# Neural-network predictions for materials that may not exist (not first-principles results)

Calculations on ZnAlAsSe (R3m) (temperature: 300) with ML-r2SCAN yield a Tr(κL)/3 of the isotopically pure material at room temperature (BTE, r2SCAN functional) of 20 W/mK. Calculations on NaTa3GaAuO11 (P-1) (300 K) with ML-r2SCAN yield an isotopically pure lattice thermal conductivity of 3 W/mK. With ML-r2SCAN, we obtain for DyCu3S3 (R-3) a Tr(κL)/3 of the isotopically pure material at room temperature (BTE, r2SCAN functional) of 1.3 W/mK. Calculations on ScAlGa3Sb5 (P1) (temperature: 300) with ML-r2SCAN yield a Tr(κL)/3 of the isotopically pure material at room temperature (BTE, r2SCAN functional) of 12 W/mK. Calculations on TeO3 (Pna2_1) (300 K) with ML-r2SCAN yield an isotopically pure lattice thermal conductivity of 23 W/mK. With ML-r2SCAN+rVV10, we obtain for NaGaTe2 (I4/mcm) (temperature: 300) a Tr(κL)/3 of the isotopically pure material at room temperature (BTE, r2SCAN functional) of 1.1 W/mK. With ML-r2SCAN, we obtain for CsMnAs (P4/nmm) (temperature: 300) a Tr(κL)/3 of the isotopically pure material at room temperature (BTE, r2SCAN functional) of 2.9 W/mK. Calculations on LuOBr (R-3m) (temperature: 300) with ML-r2SCAN+rVV10 yield a Tr(κL)/3 of the isotopically pure material at room temperature (BTE, r2SCAN functional) of 12 W/mK.